Learned estimates of DFT results for materials that may not exist:

When the (101) surface of Sr4Bi4Cl3O8F (C2/m) is calculated with ML-r2SCAN meta-GGA, the γ_surf is 0.4 J/m^2.

We ran ML-r2SCAN meta-GGA on the (11-22) surface of Y₅As₃S (#193) and found that its work function Φ is 3.2 eV.

We ran ML-r2SCAN+rVV10 on kesterite-type Cu₂ZnGeTe₄ (001) on a cubic Ge (110) substrate, lattice match 2 (remark: this method failed a lab check) and found that its ideal work of separation is 1.1 J/m^2.

We ran ML-HSE06 on a learned potential's paths on Ag migration by the vacancy mechanism in Na2Ti2Ag6GeSe9 (P21) (charge: 1, path: the easiest) and found that its activation energy for migration is 0.3 eV.

We ran ML-r2SCAN meta-GGA on LaZn₅ in contact with Si (111), with Mo segregated at the interface and found that its energy per unit interface area is 0.6 J/m^2.

When TlPr₂CuSe₄ (#63) is calculated with ML-r2SCAN+rVV10 (remark: without LO-TO splitting), the maximum zone-center phonon frequency (no LO-TO splitting) is 202 cm^-1.

When Pd₂Pt₉Ag (#123) is calculated with ML-r2SCAN meta-GGA, the resistivity ρ at 300 K is 16 μΩ cm.

When P63/mmc Li3As(0001) on P63/mmc MoTe2(0001) is calculated with ML-r2SCAN+rVV10 with HSE06 band edges, the VBO (Li₃As relative to MoTe₂) is 0.9 eV.

When Te migration by the vacancy mechanism in Cd3ZnGe2Te4Se2 (R3m) (charge: 1, path: the easiest) is calculated with ML-HSE06 on a learned potential's paths, the activation energy for migration is 1.1 eV.

We ran ML-r2SCAN+rVV10 with HSE06 band edges on monolayer InSe on Ag(111) (remark: this method failed a lab check) and found that its Schottky barrier to the conduction band is 0.1 eV.

When MnNb₄Te₈ (#194) is calculated with ML-r2SCAN meta-GGA, the rigidity modulus is 33 GPa.

When In₈Ga₄Ir₃Rh (#141) is calculated with ML-r2SCAN meta-GGA, the E_f is -0.3 eV atom⁻¹.

When the (100) surface of Zr3Sc4Bi (P4/mmm) is calculated with ML-r2SCAN+rVV10, the γ_surf is 1.4 J/m^2.

We ran ML-r2SCAN meta-GGA on a neutral Y-site vacancy (V_Y) in YZr₅N₄ (#12) (at the Y-rich extreme) and found that its ΔEf is 3.9 eV.

When Cd₄Zr(PO₄)₄ (#166) is calculated with ML-r2SCAN meta-GGA, the rigidity modulus is 44 GPa.

When Ag in dilute solid solution in Ta (#194) is calculated with ML-r2SCAN meta-GGA, the solution energy referenced to the solute's elemental chemical potential is 0.9 eV.

When a-Ti-Zr-Hf-Al-O (cation ratio Ti:Zr:Hf:Al = 49:21:16:14) is calculated with ML-r2SCAN with HSE06's shift (remark: a learned potential made the glass; this method failed a lab check), the predicted band gap energy by the Tauc method is 4.2 eV.

When the (010) surface of Y₃Nb₃Tc₄F₁₈ (#14) (from the bulk band edges) is calculated with ML-HSE06 hybrid DFT, the valence band maximum below the vacuum level is 4.5 eV.

When Ti2N on Si(111), with segregated Pd is calculated with ML-r2SCAN with HSE06 band edges (remark: this method failed a lab check), the Schottky barrier to the conduction band is 0.5 eV.

When AgMgPO₄ (#63) (temperature: 300 K) is calculated with ML-r2SCAN meta-GGA, the κL (isotopically pure) is 4 W/(m·K).

When the VB (111) (CrB structure)–Na (110) interface is calculated with ML-r2SCAN+rVV10 (remark: this method failed a lab check), the ideal work of separation is 1.4 J/m^2.

When the (101) surface of BiGaAl₂O₆ (#15) (from the bulk band edges) is calculated with ML-HSE06 hybrid DFT, the valence band maximum below the vacuum level is 7.3 eV.

When amorphous SiO₂/HfO₂ with a mixed-oxide dipole layer (50% Ge, 50% Zr, 3.6×10¹⁴ cations/cm²) is calculated with ML-r2SCAN meta-GGA (remark: a learned potential made the glass; this method failed a lab check; the HfO2 is largely crystalline), the threshold-voltage change (ΔVTH) is -0.08 V.

We ran an ML model of a dielectric-dependent hybrid + SOC on the β-Al₁.₅In₀.₂₅Ga₀.₂₅O₃/β-Al₁.₂₅In₀.₂₅Ga₀.₅O₃ heterojunction on β-Ga₂O₃(−201) (remark: this method failed a lab check) and found that its VBO (β-Al₁.₅In₀.₂₅Ga₀.₂₅O₃ relative to β-Al₁.₂₅In₀.₂₅Ga₀.₅O₃) is -0.1 eV.